Surrogate-model predictions

Calculations on the sodium-zirconium pair (NaIn–ZrIn) in bixbyite In2O3 with ML-estimated HSE06 yield a binding energy of the complex for Na(In)^2- + Zr(In)^+ ⇌ (Na(In)-Zr(In))^- (positive means attraction) of 1.02 eV. Calculations on the cobalt-iron pair (Co(i)–Fe(i)) in MgO (Fm-3m) with ML-estimated HSE06 yield a binding energy of the complex for Co(i)^2+ + Fe(i)^2+ ⇌ (Co(i)-Fe(i))^4+ (positive means attraction) of -1.26 eV. With ML-predicted HSE06, we obtain for O on Si's site next to Te on Si's site in 4H-SiC (P63mc) a binding energy of the complex for O(Si)^0 + Te(Si)^2+ ⇌ (O(Si)-Te(Si))^2+ (positive means attraction) of 1.15 eV. With ML-predicted HSE06, we obtain for the magnesium-phosphorus pair (MgGa–PGa) in monoclinic Ga2O3 a binding energy of the complex for Mg(Ga)^- + P(Ga)^2+ ⇌ (Mg(Ga)-P(Ga))^+ (positive means attraction) of 0.99 eV. With surrogate HSE06, we obtain for the cadmium-titanium pair (CdZn–TiZn) in B4 OZn a binding energy of the complex for Cd(Zn)^0 + Ti(Zn)^2+ ⇌ (Cd(Zn)-Ti(Zn))^2+ (positive means attraction) of 0.16 eV. With ML-estimated HSE06, we obtain for the niobium-sulfur pair (NbZn–SO) in GaInO4Zn (P2/m) (an ordered alloy) a binding energy of the complex for Fermi level at the conduction band minimum (positive means attraction) of 0.07 eV. With ML-predicted HSE06, we obtain for Ba on Zr's site next to K on Zr's site in monoclinic ZrO2 (P21/c) a binding energy of the complex for Fermi level in the middle of the gap (positive means attraction) of -0.38 eV. With ML-HSE06, we obtain for Sn on Ga's site next to interstitial Cu in CuAu-I ordered InGaAs2 (P-4m2) (an ordered alloy) a binding energy of the complex for Sn(Ga)^+ + Cu(i)^+ ⇌ (Sn(Ga)-Cu(i))^2+ (positive means attraction) of -0.31 eV. With estimated HSE06, we obtain for Sc on Hf's site next to Se on O's site in HfZrO4 (Pc) (an ordered alloy) a binding energy of the complex for Sc(Hf)^- + Se(O)^0 ⇌ (Sc(Hf)-Se(O))^- (positive means attraction) of 0.22 eV. Calculations on the silicon-vacancy pair (SiGa–VN) in wurtzite GaN (P6_3mc) with ML-HSE06 yield a binding energy of the complex for neutral defects (positive means attraction) of 0.3 eV. With ML-predicted HSE06, we obtain for Be on Al's site next to K on Al's site in wurtzite AlN (P63mc) a binding energy of the complex for Fermi level at the valence band maximum (positive means attraction) of 1.3 eV. Calculations on the beryllium-oxygen pair (Be(i)–O(i)) in baddeleyite-type HfO2 with estimated HSE06 yield a binding energy of the complex for Fermi level at the host's own trapped hole's level (positive means attraction) of -1.17 eV. Calculations on Hf on Al's site next to interstitial Cr in α-Al2O3 (R-3c) with estimated HSE06 yield a binding energy of the complex for Hf(Al)^+ + Cr(i)^0 ⇌ (Hf(Al)-Cr(i))^+ (positive means attraction) of 1.03 eV. With ML-estimated HSE06, we obtain for Mn on B's site next to Si on B's site in h-BN (P63/mmc) a binding energy of the complex for neutral defects (positive means attraction) of 1.88 eV. Calculations on the sodium-niobium pair (NaGe–NbGe) in argutite (GeO2) with ML-HSE06 yield a binding energy of the complex for Na(Ge)^+ + Nb(Ge)^+ ⇌ (Na(Ge)-Nb(Ge))^2+ (positive means attraction) of 0.21 eV. Calculations on N on O's site next to Si on Sn's site in α-SnO (P4/nmm) with ML-HSE06 yield a binding energy of the complex for N(O)^- + Si(Sn)^0 ⇌ (N(O)-Si(Sn))^- (positive means attraction) of 0.01 eV.